Rough figures, taken from calculations and perturbed at random.

The short answer is that the approximate r2SCAN with HSE06 band edges electron barrier for AlN(0001) covered by ScPd$_3$ (remark: this method failed its lab check) is about 2.77 eV.
The hole barrier from the first layer into the second that approximate HSE06+SOC assigns to an InAs$_{0.125}$P$_{0.875}$/In$_{0.8125}$Al$_{0.0625}$Ga$_{0.125}$P heterostructure, (001) orientation, at the in-plane lattice constant of InP is 0.26 eV.
For the Zr–Sr complex ($\mathrm{Zr_{Hf}}$–$\mathrm{Sr_{Hf}}$) in orthorhombic hafnia (HfO$_2$) (Pca2$_1$), the binding energy (positive if they attract) (between neutral defects) expected from approximate HSE is about -0.2 eV.
Density functional theory with approximate HSE puts the binding energy (positive if they attract) (between neutral defects) for the N–Ge complex ($\mathrm{N_{O}}$–$\mathrm{Ge_{Ga}}$) in β-gallium(III) oxide (C2/m) at 2.2 eV.
Approximate HSE | the Si–Mg complex ($\mathrm{Si_{Zr}}$–$\mathrm{Mg_{Zr}}$) in monoclinic zirconium dioxide (P2$_1$/c) (remark: the host may rearrange around Mg_Zr–Si_Zr(0)) | metastable transition level above valence band (0/-1) | 1.6 eV
In the approximate r²SCAN description of diffusion of Zn-site Sn via Zn vacancies in zinc blende ZnTe (neutral charge state), the top of the highest hop in which the guest moves is about 1.5 eV.
For a system consisting of the Si–As complex ($\mathrm{Si_{Ga}}$–$\mathrm{As_{N}}$) in alpha-gallium(III) nitride, the approximate r²SCAN lowest energy found relative to the nearest pair (charge +1, 4.54 Å apart) is -0.1 eV.
The entry for diffusion of Ru-site Pd via Ru vacancies in hcp ruthenium metal records the approximate r²SCAN vacancy formation energy as 2.72 eV.
Property: segregation energy at the deepest site; system: Sb solute in Mo at 400 K; approximate r²SCAN value: -1.33 eV.
With the approximate r2SCAN+rVV10 with HSE06 band edges functional, the hole barrier from the lower sheet into the upper for Mo0.25W0.75S2 on MoTe2 (remark: this method failed a lab check: barrier for holes) works out to 0.4 eV.
For reference, the approximate r²SCAN segregation energy (from the interior of Si0.75Ge0.25) for a substitutional C impurity (Ge or Si site) at the Si$_{0.75}$Ge$_{0.25}$-on-Si(001) interface (0.42×10¹⁴/cm²) (remark: the alloy is an ordered stand-in) is about -0.11 eV.
Modelling a BiScO$_3$/Sr$_{0.5}$Pb$_{0.5}$Zr$_{0.25}$Ti$_{0.75}$O$_3$ heterostructure, (001) orientation, at the in-plane lattice constant of BiScO$_3$ with approximate dielectric-dependent hybrid+SOC, one finds that the hole barrier from the first layer into the second is 0.05 eV.
[approximate r²SCAN] The segregation energy (from the interior of Si0.25Ge0.75) for Cl as an interstitial at the interface of Ge on Si0.25Ge0.75(001) (0.79×10¹⁴ per cm²) (remark: another sort of site lies lower; the alloy is an ordered stand-in) is 0.08 eV.
[approximate r²SCAN] The binding energy (positive if they attract) (Ta_W(-1) + v_W(-2) → Ta_W–v_W(-3)) for the vacancy–Ta complex ($\mathrm{V_{W}}$–$\mathrm{Ta_{W}}$) in 2H-tungsten diselenide (remark: Ta_W–v_W(-3) may not be converged) is -0.50 eV.
This section concerns S migration by the interstitial mechanism in HfO2 (Pca21, polar orthorhombic, charge -2), whose upper bound on the migration barrier (in all three dimensions) in approximate r²SCAN is about 2.3 eV.
Based on approximate HSE, the binding energy (positive if they attract) (between neutral defects) for the H–La complex ($\mathrm{H_{i}}$–$\mathrm{La_{Hf}}$) in hafnon (hafnium orthosilicate) is estimated at about 6.51 eV.
In the case of the Zr–N complex ($\mathrm{Zr_{Sc}}$–$\mathrm{N_{O}}$) in C-type scandia, the binding energy (positive if they attract) (between neutral defects) from approximate HSE is 4.07 eV.
